{"compound": "NaZn3GaSe5", "space_group": "P2_13", "method": "ML-r²SCAN+rVV10", "estimated E_gap [eV]": 1.79}
{"compound": "KNdMnWO6", "space_group": "P2_1", "method": "ML-r²SCAN+U", "remark": "4f levels left out", "estimated E_gap [eV]": 2.60}